Estimates, from a fitted model

Columns: ML-estimated bulk modulus [GPa]; ML-estimated volume per atom [Å^3]; ML-estimated ΔH_f [eV per atom]; ML-estimated Debye temperature θ_D [K]
Yb₂BaO₄ 119 15.02 -3.55 351
K₂SiS₄ 17.6 26.6 -1.16 224
Zr₀.₉Ti₀.₁C₀.₉₄ 220 13.06 -1.05 707
Bi₁.₅₇As₀.₄₃S₃ 34.5 24.5 -0.28 193
Ti₀.₉₂Nb₀.₀₈ClO [Pmmn] 30.5 17.43 -2.61 297
BaSe₀.₆S₀.₄ 43.3 34.5 -2.37 217
S2(OGe)3 23.2 18.98 -1.22 275
VSmS₄ 57 22.1 -1.43 270